Estimates, from a fitted model

For each compound: ML-estimated phonon thermal conductivity [W/(m K)]; ML-estimated average volume per atom [Å³]
YbMg2As2, 4.0, 23.1
niobium monotelluride (NbTe), 7.7, 21.6
CsZnAs, 2.0, 30.6
CoSi0.88Ge0.12, 6.6, 11.33
FeSb6Ru, 2.2, 23.1
Cd2Hg2MgTe5, 0.79, 33.3
Li9Ga3Hg3Ru, 1.9, 16.30
EuZn2Bi2, 1.9, 28.4
Ca3GaSb3, 1.3, 29.4
TbSb3Ru, 2.0, 23.2
Sn3Ir5, 3.5, 17.19